Estimated by a model fitted to DFT

| Formula | Functional | Remark | Ideal work of separation (W_sep) [J m-2] |
|---|---|---|---|
| OsAl2(001) with a HfRu(100) overlayer | ML-estimated r2SCAN+rVV10 | this method failed a lab check: work of separation | 6.2 |
| InP(100) with an In(001) overlayer | ML-estimated r2SCAN+rVV10 | this method failed a lab check: work of separation | 1.2 |
| P63/mmc PtSb(10-10) on P-6m2 WN(10-10) | ML-estimated r2SCAN+rVV10 | - | 0.7 |
| P6/mmm TiB2(10-12) on P4/nmm TmOI(001) | ML-estimated r2SCAN+rVV10 | this method failed a lab check: work of separation | 0.8 |